compound, symmetry, case, method, remark, result
yttrium thorium germanide Y3Th2Ge3, "P63/mcm, #193", (11-22) facet, ML-r2SCAN, -, surface energy 1.20 J/m²
a-Sb45Se23Te32, -, -, ML-r2SCAN+rVV10, a learned potential made the glass, Young's modulus 20.9 GPa
ZnRh5, Cmmm, -, ML-r2SCAN, -, shear modulus 116 GPa
Li2IrSi3, P63/mmc, -, ML-r2SCAN+rVV10, -, formation energy -0.51 eV per atom
strontium titanium aluminum boride Sr2TiAlB, "P4/mmm, #123", -, ML-r2SCAN, -, plasma frequency 2.23 eV
CsRbNb4O10F2, "I-4m2, #119", -, ML-r2SCAN, -, predicted band gap 2.70 eV
"Ba0.5Sr0.5Hf0.25Sn0.75O3/LaAl0.5Ga0.5O3 heterostructure, (001) orientation, at the in-plane lattice constant of KTaO3", -, -, an ML model of a dielectric-dependent hybrid + spin-orbit coupling, this method failed a lab check, hole barrier from the first layer into the second -0.70 eV
La8Zr3Ga2RuAu, "C2/m, #12", -, ML-r2SCAN, -, plasma frequency 2.18 eV
Ca-La-In-Ag compound Ca4La2In3Ag3, "P-6m2, #187", -, ML-r2SCAN, -, formation energy -0.42 eV per atom
IrO2(110)/single-layer ZrSe2, -, -, ML-r2SCAN+rVV10, -, unrelaxed work of separation 0.40 J/m²
SbAs3Se6, P21/m, Sn on As's site, ML-r2SCAN+rVV10 with HSE06 band edges, further charges may be stable, transition level above valence band (0/-1) 0.16 eV
a-Si0.61Al0.26Zn0.13O1.74, -, -, ML-r2SCAN with HSE06's shift, a learned potential made the glass; this method failed a lab check, predicted Tauc gap 5.44 eV